Estimates, from a fitted model

# ML-estimated highest phonon frequency [cm-1]; ML-estimated formation enthalpy [eV/atom]; ML-estimated melting point [K]; ML-estimated shear modulus [GPa]; ML-estimated bulk modulus [GPa]
Li2SbO4 is 750, -1.97, 1367, 49.6, 84
BaN2Ti is 800, -1.48, 1951, 49.1, 104
CrAgSe1.98S0.02 is 280, -0.53, 1229, 22.2, 58
As3K2 is 290, -0.46, 879, 10.2, 18.7
GaK2O8Zn3 is 820, -1.50, 1138, 25.6, 67
N2PrSi2 is 790, -1.02, 1873, 85, 120
BaP6 is 520, -0.48, 1050, 15.6, 26.1
Nb1.128Se1.6Te0.4 is 310, -0.88, 1539, 28.3, 51
Zn0.45Mg0.55Ga2O4 is 730, -2.37, 1982, 84, 189
Al0.32Rh2.68O4 is 690, -1.15, 1659, 76, 241
AuO6Sc3 is 710, -2.99, 2028, 75, 171
thallium(III) selenide is 220, -0.23, 645, 9.1, 22.2
Mn3Sb2O6 is 670, -1.77, 1299, 26.6, 64
Cu2K4O19W5 is 990, -2.12, 1249, 31.0, 64
Co2O24P7Sc3 is 1200, -2.74, 1425, 49.0, 77
EuFe6 is 320, 0.01, 1490, 56, 104